Machine-learning estimates, not calculations

Calculations on interstitially diffusing Ru in the +2 charge state in ZnSe (F-43m) (zinc-blende) with estimated r2SCAN yield a long-range migration barrier of 1.05 eV.
With surrogate HSE06, we obtain for C_O + V_O complex [0] in Sc2O3 (bixbyite) a diffusion barrier of 2.01 eV.
With ML-r2SCAN, we obtain for the Ag interstitial carrying total charge +1 in cuprite Cu2O a migration barrier of 0.18 eV.
With ML-estimated r2SCAN, we obtain for Mg_i in the 0 charge state in α-quartz SiO2 a migration energy of 0.6 eV.
With ML-r2SCAN, we obtain for Na on Ga moving with a neighbouring V_Ga in the -1 charge state in GaSb (F-43m) (zinc-blende) an energy barrier for diffusion (excluding formation) of 1.83 eV.
Calculations on substitutional Ca on the Si sublattice diffusing with a Si vacancy in charge state -4 in SiC (4H) with ML-predicted r2SCAN yield a diffusion barrier of 3.91 eV.
With ML-estimated r2SCAN, we obtain for Cr(i)^+3 in GeO2 (rutile) a migration enthalpy of 1.66 eV.
Calculations on Pt interstitial in charge state +1 in CaF2 (Fm-3m) (fluorite-type) with estimated r2SCAN yield a long-range migration barrier of 1.74 eV.
With ML-predicted HSE06, we obtain for As_int with charge +1 in Al2O3 (corundum) a long-range migration barrier of 2.17 eV.
Calculations on Br hopping via vacancies in Ge (Fd-3m) (diamond-cubic, on Ge's site, paired with a vacancy of Ge, charge 0) with ML-r2SCAN yield a kinetic barrier to long-range diffusion of 1.33 eV.
With ML-predicted r2SCAN, we obtain for the -2 state of O on interstitial sites in zinc-blende InP a hopping barrier for long-range diffusion of 1.79 eV.
Calculations on Re on the Si site paired with a Si vacancy in TiSi2 (Fddd) (C54) with ML-r2SCAN yield a migration barrier of 1.83 eV.
Calculations on the +1 state of interstitial Cr atoms in silicon with ML-estimated r2SCAN yield an activation energy for migration of 0.79 eV.
With ML-predicted HSE06, we obtain for interstitial Br diffusion in C (Fd-3m) (diamond-cubic, charge 0) a hopping barrier for long-range diffusion of 3.27 eV.
Calculations on interstitial Cr atoms in charge state 0 in bulk hexagonal BN with estimated r2SCAN yield a migration enthalpy of 0.28 eV.
With ML-estimated r2SCAN, we obtain for Cu hopping via vacancies in BeO (P63mc) (wurtzite, on Be's site, paired with a vacancy of Be, charge -1) a diffusion barrier of 1.98 eV.
Calculations on Mn(i) carrying total charge 0 in HfZrO4 (ordered ferroelectric) with estimated r2SCAN yield a long-range migration barrier of 1.86 eV.
With ML-predicted r2SCAN, we obtain for Co_i in charge state +1 in SnO2 (P42/mnm) (rutile) a diffusion barrier of 0.55 eV.
With estimated r2SCAN, we obtain for N substituting As and migrating via a As vacancy in the -3 charge state in AlAs (F-43m) (zinc-blende) a kinetic barrier to long-range diffusion of 2.7 eV.
With estimated r2SCAN, we obtain for Fe(i) carrying total charge +3 in TiO2 (P42/mnm) (rutile) a kinetic barrier to long-range diffusion of 1.3 eV.
Calculations on Cl migration by the interstitial mechanism in Y2O3 (Ia-3) (bixbyite, charge -1) with ML-predicted r2SCAN yield a diffusion barrier of 1.56 eV.
Calculations on mobile interstitial S, q = -2 in GaP (F-43m) (zinc-blende) with surrogate r2SCAN yield an energy barrier for diffusion (excluding formation) of 1.05 eV.
Calculations on substitutional Ta on the Zr sublattice diffusing with a Zr vacancy [-3] in ZrO2 (tetragonal) with ML-estimated HSE06 yield an energy barrier for diffusion (excluding formation) of 3.48 eV.
Calculations on As on the O site paired with a O vacancy with charge +3 in polar orthorhombic HfO2 with estimated HSE06 yield a migration barrier of 1.92 eV.
With surrogate r2SCAN, we obtain for Mo atom at an interstitial site with charge +6 in hafnon, HfSiO4 a hopping barrier for long-range diffusion of 1.78 eV.
Calculations on Ti_N–V_N pair in WC-type TaN with ML-predicted r2SCAN yield a migration energy of 4.69 eV.
With estimated r2SCAN, we obtain for the interstitial Cr atom, q = +1 in bulk 2H-WSe2 a migration barrier of 0.94 eV.
With estimated HSE06, we obtain for the interstitial Cr atom carrying total charge +1 in orthorhombic YF3 a long-range migration barrier of 1.21 eV.
With ML-predicted r2SCAN, we obtain for vacancy-mediated C diffusion in Si3N4 (P63/m) (β-phase, on N's site, paired with a vacancy of N, charge +2) a long-range migration barrier of 3.91 eV.
With ML-estimated r2SCAN, we obtain for the +3 state of Br atom at an interstitial site in litharge-type SnO a migration barrier of 1.05 eV.
With surrogate HSE06, we obtain for interstitially diffusing Ti in charge state +4 in AlN (wurtzite) a migration energy of 2.1 eV.
With estimated r2SCAN, we obtain for the S interstitial carrying total charge -2 in rhombohedral LiTaO3 a rate-limiting migration barrier of 1.38 eV.